Approximate values: calculated results with some random noise added.

If you need the migration barrier in the (0 0 1) plane for Sb migration by the interstitial mechanism in SiC (P63mc, 4H, charge +3), approximate r²SCAN gives 4.27 eV.
Entry for Mg migration by the interstitial mechanism in MoS2 (P63/mmc, bulk 2H, charge +2): approximate r²SCAN migration barrier in the (0 0 1) plane = 0.80 eV.
Estimated migration barrier for 3D diffusion for migration of the Ni interstitial in corundum Al2O3 (q = 0) (approximate HSE): about 1.4 eV.
If you need the energy barrier for migration along [0 0 1] for migration of the F interstitial in α-quartz GeO2 (q = +1), approximate HSE gives 1.62 eV.
We report the approximate r²SCAN migration barrier for 3D diffusion for Ni migration by the interstitial mechanism in GaSb (F-43m, zinc-blende, charge 0) as 0.10 eV.
The short answer is that the approximate HSE migration barrier in the (1 0 0) plane for Au migration by the interstitial mechanism in HfO2 (P21/c, monoclinic, charge -1) (remark: The r2SCAN search in 96 sites also met a path whose top is at only about 1.6 eV) is 2.1 eV.
The approximate r²SCAN functional places the migration barrier in the (0 0 1) plane for Ni migration by the interstitial mechanism in La2O3 (P-3m1, hexagonal, charge 0) at about 0.9 eV.
Modelling diffusion of the O(S)-V(S) complex in bulk 2H-MoS2 (q = 0) (remark: At the highest saddle the closed shell isn't the lowest electronic state; If the spin changes on the way, to 2 unpaired electrons, the barrier in r2SCAN could be as low as 2.74 eV; If the spin changes on the way, to 2 unpaired electrons, the barrier in HSE06 could be as low as 2.54 eV) with approximate HSE, one finds that the migration barrier in the (0 0 1) plane is 3.01 eV.
Checked the approximate r²SCAN migration barrier for 3D diffusion for diffusion of the Hf(Al)-V(Al) complex in wurtzite AlN (q = -2) and got 3.31 eV.
Here the migration barrier for 3D diffusion for diffusion of the Ge(Co)-V(Co) complex in hcp Co is given by approximate r²SCAN as about 0.8 eV.
The entry for diffusion of the N(Si)-V(Si) complex in diamond-cubic Si (q = -1, unpaired electrons: 2) records the approximate r²SCAN migration barrier for 3D diffusion as about 2.75 eV.
We consider diffusion of the Fe(Al)-V(Al) complex in wurtzite AlN (q = -3, unpaired electrons: 5), for which the approximate r²SCAN migration barrier in the (0 0 1) plane is 2.41 eV.
For migration of the Na interstitial in 3C-SiC (q = +1), we find the approximate r²SCAN migration barrier for 3D diffusion to be about 1.7 eV.
Going by approximate r²SCAN, the migration barrier for 3D diffusion for migration of the Ge interstitial in zinc blende ZnS (q = +2) (remark: The lowest form's or the saddle's largest moves, in the smaller cell and then in HSE06, add up to over 0.8 Å, so HSE06's value is less sure) should be about 0.3 eV.
The approximate HSE functional places the energy barrier for migration along [1 0 0] for Mo migration by the interstitial mechanism in SnO2 (P42/mnm, rutile, charge +3, unpaired electrons: 3) (remark: At the lowest form or the saddle a carrier is only weakly bound, and spreads over much of the supercell; If the spin changes on the way, to 1 unpaired electrons, the barrier in r2SCAN could be as low as 1.38 eV; If the spin changes on the way, to 1 unpaired electrons, the barrier in HSE06 could be as low as 1.51 eV) at about 1.75 eV.
